Predictions of a model fitted to DFT for real and hypothetical materials (not calculations)

Task: estimate the ML-r2SCAN+rVV10 result for tantalum arsenide (001) (I4$_1$md) grown on copper antimony disulfide (001) (Pnma).
Answer: shortest distance across 2.39 Å

Q: What does ML-r2SCAN+rVV10 give for scandium antimonide (100) (Fm$\bar{3}$m) grown on titanium diboride (0001) (P6/mmm), coincidence cell 3?
A: The shortest distance across is 2.63 Å.